# Neural-network predictions for real and hypothetical materials

ZrRhC2 (space group P4/nmm, No. 129) by ML-r2SCAN → bulk modulus 259 GPa
Ba8ScZn2Ru3W (space group P2/m, No. 10) by ML-r2SCAN → bulk modulus 17 GPa
Cd2HfO4 (space group P4122, No. 91) by ML-r2SCAN → bulk modulus 143 GPa
Ge25MoO53 (space group C2, No. 5) by ML-r2SCAN+U → bulk modulus 48 GPa